These calculated values have been blurred a little, so none is exact.

The E_F − E_v at the interface obtained with approximate r2SCAN+rVV10 with HSE06 band edges for P63/mmc Ho(0001) on F-43m ZrCoBi(110) (remark: this method failed a lab check: a barrier's change between two metals on one substrate; 4f levels left out) is about 1.6 eV.
When hexagonal Si3N4(10-10) contacted by hexagonal Sc5Si3(10-10) (remark: this method failed a lab check: a barrier's change between two metals on one substrate) is treated with approximate r2SCAN+rVV10 with HSE06 band edges, the E_F − E_v at the interface is 2.71 eV.
Property: E_F − E_v at the interface; system: the Ti5Si3–Si(110) interface, with Ge segregated at the interface (remark: this method failed its lab check); approximate r2SCAN with HSE06 band edges value: about 0.3 eV.
For a system consisting of the ZrSi2–Si(100) interface, with Au segregated at the interface (remark: this method failed its lab check), the approximate r2SCAN with HSE06 band edges E_F − E_v at the interface is about 0.9 eV.
The table lists the approximate r2SCAN+rVV10 with HSE06 band edges E_F − E_v at the interface for tetragonal InGaP2(112) [zincblende (110)] contacted by orthorhombic PtSi(101) (remark: this method failed a lab check: a barrier's change between two metals on one substrate) as 1.05 eV.
The approximate r2SCAN+rVV10 with HSE06 band edges result for the E_F − E_v at the interface of 4H SiC(11-20) contacted by hexagonal Ru(10-11) (remark: this method failed a lab check: a barrier's change between two metals on one substrate) is about 1.95 eV.
For the valence band offset (Si relative to Sc0.7Hf0.3O1.65) for a film of Sc0.7Hf0.3O1.65 on Si (remark: a learned potential made the glass; this method failed its lab check), the approximate r2SCAN with hybrid band edges value is 3.3 eV.
